Output of a DFT surrogate for real and hypothetical materials (not calculations):

Calculations on Sr4In6O13 (Iba2) with ML-DFT-HSE06 yield a Δn of 0.043.
With ML-DFT-r2SCAN, we obtain for As₂CaO₇Sr (No. 2) a Δn of 0.031.
With ML-PBE0, of the electrons alone, at long wavelengths, we obtain for ZnI₂ (zinc(II) iodide) (No. 205) a Δn of 0.005.
With ML-DFT-HSE06, we obtain for CaO₉Si₃Sn (No. 188) a Δn of 0.011.
With ML-DFT-r2SCAN, we obtain for CaAl2GeO6 (Cc) a Δn of 0.032.
With ML-HSE06, of the electrons alone, at long wavelengths, we obtain for AgO₈Se₂Tl (No. 12) a Δn of 0.086.
Calculations on Ag₂Al₅InSe₁₀ (No. 166) with ML-r2SCAN, of the electrons alone, at long wavelengths yield a Δn of 0.056.
Calculations on SrZnAg2Sn4F20 (P-1) with ML-DFT-r2SCAN yield a Δn of 0.033.
Calculations on GaHfMnN₃ (No. 12) with ML-r2SCAN and HSE06 yield a Δn of 0.162.
With ML-DFT-r2SCAN, we obtain for O₁₁RaTi₅ (No. 14) a Δn of 0.112.
Calculations on Bi₃GdO₆ (No. 52) with ML-DFT-HSE06 yield a Δn of 0.094.
Calculations on In₃MgPSe₄ (No. 160) with ML-r2SCAN, of the electrons alone, at long wavelengths yield a Δn of 0.028.
With ML-DFT-r2SCAN, we obtain for HgSr₇Te₇ (No. 129) a Δn of 0.030.
With ML-DFT-HSE06, we obtain for InNaSe₂ (No. 166) a Δn of 0.375.
With ML-r2SCAN, of the electrons alone, at long wavelengths, we obtain for Li₅NaS₃Te₃Zn₃ (No. 157) a Δn of 0.148.
Calculations on O₁₆PuSn₇ (No. 166) with ML-r2SCAN, of the electrons alone, at long wavelengths yield a Δn of 0.078.
With ML-DFT-r2SCAN, we obtain for AlO(OH) (aluminium oxide hydroxide) (No. 29) a Δn of 0.029.
Calculations on Ce2Be2TiO7 (P-421m) with ML-DFT-HSE06 yield a Δn of 0.035.
Calculations on BaNa₂O₄Pb (No. 121) with ML-DFT-r2SCAN yield a Δn of 0.021.
With ML-DFT-HSE06, we obtain for Mg3CdS4 (Cmmm) a Δn of 0.007.
With ML-DFT-r2SCAN, we obtain for Bi₂O₁₀Sr₅ (No. 9) a Δn of 0.052.
With ML-DFT-HSE06, we obtain for GeO₅Ra₃ (No. 140) a Δn of 0.016.
Calculations on BeCu₂S₄Si (No. 147) with ML-r2SCAN and r2SCAN+rVV10 yield a Δn of 0.051.
With ML-DFT-HSE06, we obtain for Al₂Ba₂O₇Si (No. 4) a Δn of 0.012.